Output of a DFT surrogate for real and hypothetical materials (not first-principles results).

compound  space group  theory  result
monoclinic Sn2Ni2TiHf  Pm  ML-r2SCAN  effective hole mass 1.07 m0
NaBaGdO3  Cmcm  ML-r2SCAN  effective hole mass 2.98 m0
orthorhombic SrCs2F4  Pbam  ML-r2SCAN  effective hole mass 8.5 m0
rhombohedral PuZnF6  R-3  ML-r2SCAN+U  effective hole mass 10.8 m0
monoclinic Y3NdS6  P21/m  ML-r2SCAN  effective hole mass 0.76 m0
GaSnI4  C2/m  ML-r2SCAN  effective hole mass 0.93 m0
trigonal CaOHF  P-3m1  ML-r2SCAN+rVV10, averaged at 300 K  average hole effective mass 5.0 m0
triclinic Bi3Mn5Gd2Cl30  P1  ML-r2SCAN+U+rVV10  effective hole mass 8.2 m0
tetragonal NbAgPb2Se4  P4/n  ML-r2SCAN+rVV10  effective hole mass 0.78 m0
Tl4PbI6  Pbam  ML-r2SCAN+rVV10  effective hole mass 0.75 m0
trigonal LiAsO4  P-31m  ML-r2SCAN  effective hole mass 3.5 m0
TlAg3F9  Cc  ML-r2SCAN  effective hole mass 11.5 m0